# Surrogate-model predictions

| crystal | space group | theory | estimated bandgap energy [eV] |
|---|---|---|---|
| BiNaP₂S₅ | Pbcn | ML-r2SCAN+rVV10 | 1.98 |
| Sb₃B₇O₁₂ | P1̄ | ML-r²SCAN | 0.83 |
| Ti8HfNb2 | Pm-3m | ML-r²SCAN | 0.00 |
| NbBaKS₄ | Pnma | ML-r2SCAN+rVV10 | 2.35 |